Approximate values from a learned model for known or invented materials

With ML-r2SCAN+rVV10 with HSE06 band edges, we obtain for the cubic KMnF3(100)/tetragonal LaCuOSe(101) heterojunction, coincidence cell 2 a valence band offset of KMnF3 with respect to LaCuOSe of -2.05 eV. Calculations on Cs3KNa2Br6 (space group C2/m) with ML-r2SCAN+rVV10 yield an effective mass of a hole (m*_h) of 3.7 m0. Calculations on YOF(0001) covered by RuAl(110) with ML-r2SCAN+rVV10 with HSE06 band edges yield a φ_Bn of 3.03 eV. Calculations on FeAl8(AsO4)9 (space group C2) with ML-r2SCAN+U yield a ΔE_f of -2.20 eV/atom. With ML-DFT (r2SCAN), we obtain for a (11-22)-oriented surface of Sc5Sb3S (space group P6_3/mcm) a γ_surf of 0.95 J/m2. With ML-DFT (r2SCAN), we obtain for a (101)-oriented surface of sodium tetraborate (space group I4_1cd) an ionization energy of 5.93 eV. Calculations on non-crystalline AlON0.33 with ML-DFT (r2SCAN) (remark: a learned potential made the glass) yield a low-frequency dielectric constant of 9.0. Calculations on Al vacancy in BiCu2AlS4 (space group I-42m) with ML-DD-RSH-CAM (remark: further charges may be stable) yield an ε(0/−) − E_v of 0.55 eV. Calculations on a (100)-oriented surface of PtSe4 (space group P2_1/c) with ML-RPBE yield a DFT-RPBE CO adsorption energy of 0.02 eV. With ML-hybrid DFT (HSE06), we obtain for CoAlW2O8 (space group P-1) an electronic dielectric constant of 5.41. Calculations on Zr2Nb3ZnCo2Pt4 (space group Pm) with ML-DFT (r2SCAN) yield a bare plasma frequency ω_pl of 2.22 eV. Calculations on a Sn3Zn gate electrode on a-ZrO2, interfacial oxygen 7 nm⁻² with ML-DFT (r2SCAN) (remark: a learned potential made the glass) yield an unrelaxed work of separation of 2.81 J/m2.